hexagonal Y4CdPd6Pt6Rh (P-6m2) was studied in ML-DFT-r2SCAN, where its lowest plasmon excitation energy equals 10.6 eV. Within ML-DFT-r2SCAN, orthorhombic LaMnGa4 (Cmcm) is found to have a lowest plasmon excitation energy of 13.8 eV. Within ML-DFT-r2SCAN, tetragonal La2GaGe7 (P4mm) is found to have a lowest plasmon excitation energy of 14.6 eV. Ca3Hf18MgNb6GaAg3 (I4/mmm) was studied in ML-DFT-r2SCAN, where its lowest plasmon excitation energy equals 15.5 eV. tetragonal Ag5Cu4Zn (P4/mmm) was studied in ML-DFT-r2SCAN, where its lowest plasmon excitation energy equals 8.2 eV. Within ML-DFT-r2SCAN, hexagonal PrYPb (P6_3/mmc) is found to have a lowest plasmon excitation energy of 12.3 eV. Within ML-r²SCAN+rVV10, Y8Ge3STe3 (R-3m) is found to have a lowest plasmon excitation energy of 15.4 eV. Within ML-DFT-r2SCAN, La2Y4AlGe3 (P-4m2) is found to have a lowest plasmon excitation energy of 13.2 eV. Within ML-DFT-r2SCAN, monoclinic Ca6Zr3AlNi8 (C2/m) is found to have a lowest plasmon excitation energy of 12.1 eV. Within ML-DFT-r2SCAN, monoclinic Pd3BBi (C2/m) is found to have a lowest plasmon excitation energy of 13.9 eV. monoclinic NiBiSe (Pm) was studied in ML-DFT-r2SCAN, where its lowest plasmon excitation energy equals 18.0 eV. Within ML-DFT-r2SCAN, orthorhombic Mo2NiPd6 (Fmmm) is found to have a lowest plasmon excitation energy of 8.6 eV. Within ML-r²SCAN+rVV10, triclinic C16H8Cl3Li2N4Te4Se4 (P-1) is found to have a lowest plasmon excitation energy of 0.6 eV. Mg2ZrRh4Ga (P2/m) was studied in ML-DFT-r2SCAN, where its lowest plasmon excitation energy equals 15.3 eV. tetragonal Sc2MgZrN (P4/mmm) was studied in ML-DFT-r2SCAN, where its lowest plasmon excitation energy equals 12.2 eV. Mn2IrPt (P4/mmm) was studied in ML-DFT-r2SCAN, where its lowest plasmon excitation energy equals 17.9 eV.